Estimated by a model fitted to DFT

Within ML-r2SCAN+rVV10, ScAl<sub>3</sub> (111) on top of SnF<sub>4</sub> (001) (remark: this method failed a lab check: work of separation) is found to have a work of separation of 1.7 J/m². Within ML-r2SCAN+rVV10, HoRh (111) on top of TiSi (001) is found to have a work of separation of 3.4 J/m². Within ML-r2SCAN+rVV10, CoPt (001) on top of AgLaOS (001) (remark: this method failed a lab check: work of separation) is found to have a work of separation of 2.3 J/m². OsSb<sub>2</sub> (110) on top of trigonal Si<sub>3</sub>N<sub>4</sub> (10-10) was studied in ML-r2SCAN+rVV10, where its work of separation equals 1.3 J/m². Nb<sub>3</sub>S<sub>4</sub> (10-10) on top of RuO<sub>2</sub> (110) was studied in ML-r2SCAN+rVV10, where its work of separation equals 2.3 J/m². PdCu<sub>3</sub> (100) on top of BaBr<sub>2</sub> (100) was studied in ML-r2SCAN+rVV10 (remark: this method failed a lab check: work of separation), where its work of separation equals 0.6 J/m². I4/mmm TaNi2(001) on I4/mmm Pt2Si(112) was studied in ML-r2SCAN+rVV10, where its work of separation equals 3.9 J/m². Within ML-r2SCAN+rVV10, TbMg (100) on top of SnO (001) (remark: this method failed a lab check: work of separation) is found to have a work of separation of 1.8 J/m².